Values estimated by a neural network (not simulated directly).

an ML model of a dielectric-dependent hybrid with spin–orbit coupling run on La0.5Y0.5ScO3/K0.5Ag0.5NbO3 on La0.5Y0.5ScO3(001) (remark: this method failed a lab check) finished: CBO (K0.5Ag0.5NbO3 − La0.5Y0.5ScO3) = -3.16 eV
an ML model of a dielectric-dependent hybrid with spin–orbit coupling run on PbZr0.75Sn0.25O3/NaSbO3 on PbHfO3(001) (remark: this method failed a lab check) finished: CBO (NaSbO3 − PbZr0.75Sn0.25O3) = -2.23 eV
an ML model of a dielectric-dependent hybrid with spin–orbit coupling run on Ca0.5Pb0.5Zr0.25Hf0.75O3/AgTaO3, pseudomorphic on La0.5Bi0.5Sc0.5Lu0.5O3(001) (remark: this method failed a lab check) finished: CBO (AgTaO3 − Ca0.5Pb0.5Zr0.25Hf0.75O3) = -1.64 eV
an ML model of a dielectric-dependent hybrid with spin–orbit coupling run on KNbO3/LaSc0.5Al0.5O3, pseudomorphic on Ca0.5Pb0.5Zr0.5Hf0.5O3(001) (remark: this method failed a lab check) finished: CBO (LaAl0.5Sc0.5O3 − KNbO3) = 3.21 eV
an ML model of a dielectric-dependent hybrid with spin–orbit coupling run on β-AlGa0.75In0.25O3/β-Al0.5In0.25Ga1.25O3, pseudomorphic on β-Al0.75Ga1.25O3(−201) (remark: this method failed a lab check) finished: CBO (β-Al0.5In0.25Ga1.25O3 − β-AlIn0.25Ga0.75O3) = -0.37 eV
an ML model of a dielectric-dependent hybrid with spin–orbit coupling run on Pb0.5Ca0.5TiO3/Pb0.5Sr0.5TiO3, pseudomorphic on SrTiO3(001) (remark: this method failed a lab check) finished: CBO (Sr0.5Pb0.5TiO3 − Ca0.5Pb0.5TiO3) = -0.01 eV
an ML model of a dielectric-dependent hybrid with spin–orbit coupling run on LaScO3/LaYO3, pseudomorphic on KTa0.5Sb0.5O3(001) (remark: this method failed a lab check) finished: CBO (LaYO3 − LaScO3) = 0.60 eV
an ML model of a dielectric-dependent hybrid with spin–orbit coupling run on β-Al0.75In0.5Ga0.75O3/β-Ga1.25Al0.75O3, pseudomorphic on β-Al1.25In0.5Ga0.25O3(−201) (remark: this method failed a lab check) finished: CBO (β-Al0.75Ga1.25O3 − β-Al0.75In0.5Ga0.75O3) = 0.29 eV